# Learned estimates of DFT results for known or invented materials (not calculations)

At the ML-r²SCAN+U shifted to the HSE06 gap level, ZnMn₂CaSe₄O₁₆ (No. 119) shows an α at 589 nm (direct transitions only) of 0.0 per μm.